Properties predicted by machine learning for real and hypothetical materials (not calculations)

According to ML-r2SCAN on a learned potential's paths, Ge migration by the interstitial mechanism in Sr3Al2Ge4 (space group C2/m) (path: the easiest) has a migration energy of 0.48 eV. According to ML-r2SCAN+rVV10 with HSE06 band edges, Ni(001) on LaAlO3(10−14) (rhombohedral perovskite structure) has an n-type SBH of 1.62 eV. According to ML-r2SCAN with HSE06 band edges, N vacancy in Y4AlGa3N8 (space group Pnma) (in the growth that favours it most) (remark: further charges may be stable) has an E$_{form}$ (E$_F$ at midgap) of 0.72 eV. At the ML-DFT-r2SCAN level, a crystalline RuTc/amorphous HfSiO$_4$ gate stack, with 2 O/nm² at the interface (remark: a learned potential made the glass) shows an unrelaxed work of separation of 1.12 J m⁻². At the ML-DFT-r2SCAN level, Ca2SeS (space group P3m1) shows an enthalpy of formation of -2.28 eV per atom. According to an ML model of a dielectric-dependent hybrid + SOC, the β-(In$_x$Ga$_{1-x}$)$_2$O$_3$ (x = 0.125)–β-Al$_{0.25}$In$_{0.25}$Ga$_{1.5}$O$_3$ heterointerface, strained to β-Al$_{0.5}$In$_{0.5}$GaO$_3$ (001) (remark: this method failed a lab check) has a band offset CBM(β-Al$_{0.25}$In$_{0.25}$Ga$_{1.5}$O$_3$) − CBM(β-In$_{0.25}$Ga$_{1.75}$O$_3$) of 0.15 eV. At the ML-DFT-r2SCAN level, BaTiOF4 (space group Pbcm, No. 57) shows an electronic dielectric constant of 2.97. At the ML-DFT-r2SCAN level, cesium tantalum phosphide (Cs$_3$TaP$_8$) (space group No. 140) (remark: without LO-TO splitting) shows a maximum zone-center phonon frequency (no LO-TO splitting) of 519 1/cm. According to ML-r2SCAN with HSE06 band edges, the β-Ga$_2$O$_3$(001)–ErPt$_2$ interface (remark: this method failed a lab check; 4f levels left out) has an n-type SBH of 0.07 eV. According to ML-DFT-r2SCAN, intermetallic MnPtHg (space group No. 107) has an enthalpy of formation of -0.32 eV per atom. At the ML model of a dielectric-dependent hybrid + SOC level, the SrGeO$_3$–LaAl$_x$Y$_{1-x}$O$_3$ (x = 0.5) heterointerface, strained to Ba$_{0.5}$Sr$_{0.5}$TiO$_3$ (001) (remark: this method failed a lab check) shows a band offset CBM(LaAl$_{0.5}$Y$_{0.5}$O$_3$) − CBM(SrGeO$_3$) of 3.95 eV. At the ML-r2SCAN+rVV10 level, TaSnH$_4$C$_3$O$_4$ (space group No. 9) (remark: without LO-TO splitting) shows a maximum zone-center phonon frequency (no LO-TO splitting) of 3142 1/cm. According to ML-r2SCAN+rVV10, Al$_5$As$_3$S$_3$ (space group No. 25) (at 300 kelvin) has an isotope-pure lattice thermal conductivity (LTC) of 21.9 W/(m·K). At the ML-DFT-r2SCAN level, CsBeAsO$_4$ (space group No. 156) shows an effective mass (holes) of 3.3 m₀. According to ML-DFT-r2SCAN, Sc6MnGe2Se14 (space group P3) has an effective mass of electrons of 1.68 m₀. According to ML-DFT-HSE06, Ba2Gd4Lu2CdO12 (space group R-3) has an electronic dielectric constant of 3.96.